compound, symmetry, case, functional, remark, result
Pt(111)/1L ZrS3 junction, -, -, ML-r2SCAN+rVV10, -, ideal work of separation (unrelaxed) 1.41 J/m²
P4/mmm TlAlF4(001) covered by Fm-3m TaN(100), -, -, ML-r2SCAN+rVV10 with HSE06 band edges, this method failed a lab check, Schottky barrier Φ_n 1.00 eV
Y4Be9P3C5N2, Pnnm, temperature: 300, ML-r²SCAN, -, "average LTC at 300 K excluding isotope scattering, from r2SCAN Boltzmann transport calculations 11.4 W/m-K"
Zn(0001)/1L HfSe2 junction, -, -, ML-r2SCAN+rVV10, -, ideal work of separation (unrelaxed) 0.49 J/m²
amorphous As41Sb22S24Se13, -, -, ML-r2SCAN+rVV10, a learned potential made the glass, density 4.52 g/cm³
Pt, Im-3m, Ca in dilute solid solution, ML-r²SCAN, -, solution energy E_sol (elemental solute reference) -2.27 eV
PtSiO4, I4/m, -, ML-r2SCAN0, -, static k value 6.50
AgZn2InTe4, Pmn21, temperature: 300, ML-r2SCAN+rVV10, -, "average LTC at 300 K excluding isotope scattering, from r2SCAN Boltzmann transport calculations 3.08 W/m-K"
Fd-3m C(111) on F-43m CdSe(110), -, -, ML-r2SCAN+rVV10 with HSE06 band edges, -, ΔE_v (C relative to CdSe) 0.00 eV
Rh2Sn/InAs(100), -, -, ML-r²SCAN, -, interfacial energy 0.61 J/m²
NaNiCoVO6, C2, -, ML-r²SCAN, -, E_form -1.77 eV per atom
Ba2PtIn, Amm2, -, ML-r²SCAN, -, α_V/3 at 300 K 16.9 ppm/K
"amorphous Hf-Nb-Sc-O-N (cation ratio Hf:Nb:Sc = 42:29:29, N/(N+O) = 0.19)", -, -, ML-r2SCAN+rVV10, a learned potential made the glass, per-atom formation energy -3.13 eV per atom
Ta(111)/1L PdSe2 junction, -, -, ML-r2SCAN+rVV10 with HSE06 band edges, this method failed a lab check, Schottky barrier Φ_n 1.33 eV
Rb6Sr5Ce3Sn2O18, P-1, -, ML-HSE, -, estimated band gap 3.97 eV
TaNb2As3O15, Pm, -, ML-r2SCAN0, without LO-TO splitting, highest optical phonon frequency at Γ 1096 1/cm